Estimated by a model fitted to DFT

According to surrogate HSE06, Ca on Hf's site next to interstitial F in o-HfO2 in Pca21 has a complex binding energy, Ca_Hf(0) + F_i(-1) → Ca_Hf–F_i(-1) of 1.68 eV.

According to ML-HSE06, O at an interstitial site immediately neighbouring a single In atom replacing Si in 4H-SiC has an energy released by the reaction In_Si(-1) + O_i(-2) → In_Si–O_i(-3) of -0.71 eV.

At the ML-HSE06 level, an interstitial Na atom directly beside the Fe_i defect in hexagonal GaN shows a pair binding energy for a Fermi level at the valence band's top of -0.89 eV.